Estimated by a model fitted to DFT

When CsCl-type YbIn(110) on top of bcc W(110) is calculated with estimated r²SCAN+rVV10, the work of separation per unit area is 3 J/m2. When trigonal HfTe2(0001) on top of tetragonal NiF2(110) is calculated with estimated r²SCAN+rVV10 (remark: this method failed a lab check: work of separation), the work of separation per unit area is 0.3 J/m2. When Im-3m V(110) on Ibam SiSe2(110) is calculated with estimated r²SCAN+rVV10 (remark: this method failed a lab check: work of separation), the work of separation per unit area is 1.5 J/m2. When tetragonal BaTiO3(100) on top of orthorhombic BaZnF4(010) is calculated with estimated r²SCAN+rVV10, the work of separation per unit area is 1 J/m2. We ran estimated r²SCAN+rVV10 on Im-3m Nb(110) on Cmcm ZrSi(111) and found that its work of separation per unit area is 3.7 J/m2. We ran estimated r²SCAN+rVV10 on monoclinic Pt5Se4(001) on top of orthorhombic ZrGeTe4(010) (remark: this method failed a lab check: work of separation) and found that its work of separation per unit area is 0.4 J/m2. We ran estimated r²SCAN+rVV10 on cubic LiZn(100) on top of hexagonal Be(0001) and found that its work of separation per unit area is 2 J/m2. We ran estimated r²SCAN+rVV10 on tetragonal CoPt(100) on top of cubic NaF(100) (remark: this method failed a lab check: work of separation) and found that its work of separation per unit area is 0.6 J/m2. We ran estimated r²SCAN+rVV10 on monoclinic Hf2Te(100) on top of rock-salt ThP(100) and found that its work of separation per unit area is 1.4 J/m2. We ran estimated r²SCAN+rVV10 on orthorhombic HfSi2(001) on top of monoclinic Hf2Te(001) and found that its work of separation per unit area is 1.9 J/m2. When cubic ZnGa2O4(100) on top of orthorhombic BaTiO3(010) is calculated with estimated r²SCAN+rVV10, the work of separation per unit area is 2 J/m2. When β′-NbRu(101) on top of orthorhombic BaZnOS(110) is calculated with estimated r²SCAN+rVV10 (remark: this method failed a lab check: work of separation), the work of separation per unit area is 2.6 J/m2. When orthorhombic CrB(111) on top of hexagonal WC(10-11) is calculated with estimated r²SCAN+rVV10, the work of separation per unit area is 4.3 J/m2. When cubic DyH2(111) on top of monoclinic AlNbO4(20-1) is calculated with estimated r²SCAN+rVV10 (remark: this method failed a lab check: work of separation), the work of separation per unit area is 1.1 J/m2. We ran estimated r²SCAN+rVV10 on antiperovskite Na3OCl(100) on top of tetragonal Ba2PbO4(001) and found that its work of separation per unit area is 1.2 J/m2. When orthorhombic Pd3Te2(110) on top of fcc Al(100) is calculated with estimated r²SCAN+rVV10, the work of separation per unit area is 2.7 J/m2. We ran estimated r²SCAN+rVV10 on Pm-3m PrHg(100) on P63mc Ru7B3(0001) and found that its work of separation per unit area is 4.2 J/m2. We ran estimated r²SCAN+rVV10 on P4/mbm Mo3B2(201) on Pm-3m NbO(100) and found that its work of separation per unit area is 4.3 J/m2. When Fm-3m NbC(100) on Pa-3 MgSe2(100) is calculated with estimated r²SCAN+rVV10 (remark: this method failed a lab check: work of separation), the work of separation per unit area is 0.8 J/m2. We ran estimated r²SCAN+rVV10 on cubic LaZn(100) on top of α-Pt2Si(100) and found that its work of separation per unit area is 3.3 J/m2. We ran estimated r²SCAN+rVV10 on cubic LaZn(100) on top of cubic ScPtSb(110) (remark: this method failed a lab check: work of separation) and found that its work of separation per unit area is 2.3 J/m2. We ran estimated r²SCAN+rVV10 on orthorhombic Ag3Sn(100) on top of δ-NbN(100) and found that its work of separation per unit area is 1.4 J/m2. When cubic ZrIr3(100) on top of cubic GaP(110) is calculated with estimated r²SCAN+rVV10 (remark: this method failed a lab check: work of separation), the work of separation per unit area is 4 J/m2. When tetragonal Mo5Si3(101) on top of hexagonal BaAg5(11-21) is calculated with estimated r²SCAN+rVV10, the work of separation per unit area is 2.5 J/m2.